Estimates for ideal, clean interfaces

| Compound | Method | Remark | Result |
|---|---|---|---|
| Fm-3m PtSn2(111) on P63/mcm Zr5Al3C(10-11) | ML-r²SCAN+rVV10 | - | separation work 2.45 J m-2 |
| CsCl-type SmRh (110)/D022 NbGa3 (101) junction | ML-r²SCAN+rVV10 | - | separation work 2.94 J m-2 |
| cubic FeCo (110)/monoclinic Cu2GeSe3 (010) junction | ML-r²SCAN+rVV10 | this method failed a lab check: work of separation | separation work 2.32 J m-2 |
| chalcopyrite MgGeAs2 (001)/orthorhombic GeS (100) junction | ML-r²SCAN+rVV10 | - | separation work 0.47 J m-2 |
| rhombohedral MgTiO3 (0001)/orthorhombic BaI2 (001) junction | ML-r²SCAN+rVV10 | - | separation work 0.71 J m-2 |
| Ni (001) deposited on BN (0001) (layered boron nitride type) | ML-r²SCAN+rVV10 | this method failed its lab check | ideal work of separation (W_sep) 0.54 J m-2 |
| cubic LaPd3 (110)/cubic CsAu (110) junction | ML-r²SCAN+rVV10 | this method failed a lab check: work of separation | separation work 1.51 J m-2 |
| fcc Al (111)/cubic LaB6 (111) junction | ML-r²SCAN+rVV10 | - | separation work 1.32 J m-2 |
| trigonal CaI2 (0001)/MoSi2-type OsAl2 (001) junction | ML-r²SCAN+rVV10 | - | separation work 0.22 J m-2 |
| orthorhombic SrRuO3 (010)/C15 YRh2 (100) junction | ML-r²SCAN+rVV10 | - | separation work 3.53 J m-2 |
| orthorhombic CrB (111)/rhombohedral MoB2 (10-11) junction | ML-r²SCAN+rVV10 | - | separation work 4.63 J m-2 |
| trigonal MgBe2N2 (0001)/orthorhombic Li2PdO2 (011) junction | ML-r²SCAN+rVV10 | - | separation work 0.97 J m-2 |
| orthorhombic PtSi (101)/orthorhombic Ti3B4 (001) junction | ML-r²SCAN+rVV10 | - | separation work 3.6 J m-2 |
| tetragonal FePd (001)/tetragonal Nb4O5 (100) junction | ML-r²SCAN+rVV10 | - | separation work 3.92 J m-2 |
| fcc Ni (111)/WC-type MoP (10-10) junction | ML-r²SCAN+rVV10 | - | separation work 4.19 J m-2 |
| P63/mmc Ti3Al(10-10) on C2/m CoGe(001) | ML-r²SCAN+rVV10 | - | separation work 4.47 J m-2 |
| cubic PrB6 (111)/tetragonal ScVO4 (100) junction | ML-r²SCAN+rVV10 | this method failed a lab check: work of separation | separation work 0.8 J m-2 |
| 1T-PdTe2 (0001)/bcc Ta (100) junction | ML-r²SCAN+rVV10 | - | separation work 2.86 J m-2 |
| tetragonal HfH2 (112)/cubic LuMg (100) junction | ML-r²SCAN+rVV10 | - | separation work 2.21 J m-2 |
| rutile IrO2 (100)/tetragonal HgCdTe2 (100) [zincblende (110)] junction | ML-r²SCAN+rVV10 | this method failed a lab check: work of separation | separation work 1.25 J m-2 |
| cubic NiAl (110)/B20 PdGa (100) junction | ML-r²SCAN+rVV10 | - | separation work 2.74 J m-2 |
| monoclinic Pt3Si (11-1)/L21 Co2FeAl (100) junction | ML-r²SCAN+rVV10 | - | separation work 3.9 J m-2 |
| tetragonal CaHCl (001)/cubic AlP (110) junction | ML-r²SCAN+rVV10 | - | separation work 0.32 J m-2 |
| orthorhombic LiB3O5 (100)/cubic Xe (110) junction | ML-r²SCAN+rVV10 | - | separation work 0.19 J m-2 |
| cubic ScSb (100)/hexagonal Mg (10-10) junction | ML-r²SCAN+rVV10 | - | separation work 1.01 J m-2 |
| P212121 Ag2SiO3(011) on P3121 Te(10-10) | ML-r²SCAN+rVV10 | - | separation work 1.02 J m-2 |
| cubic MgAl2O4 (110)/orthorhombic SrSnO3 (001) junction | ML-r²SCAN+rVV10 | - | separation work 2.84 J m-2 |
| tetragonal Bi2O2Se (112)/orthorhombic AlInN2 (010) [wurtzite (10-10)] junction | ML-r²SCAN+rVV10 | - | separation work 1.8 J m-2 |
| monoclinic Ti8Se3 (001)/cubic SiGe (110) junction | ML-r²SCAN+rVV10 | this method failed a lab check: work of separation | separation work 2.6 J m-2 |
| monoclinic Ir4Si5 (001)/cubic TmMg (100) junction | ML-r²SCAN+rVV10 | - | separation work 3.79 J m-2 |
| La(111) on HfSi2(111) (C49 structure) | ML-r²SCAN+rVV10 | this method has passed no lab check, and failed one on pairs that react | ideal work of separation (W_sep) 2.94 J m-2 |
| orthorhombic YCuS2 (001)/orthorhombic SrGa2Te4 (110) junction | ML-r²SCAN+rVV10 | - | separation work 0.46 J m-2 |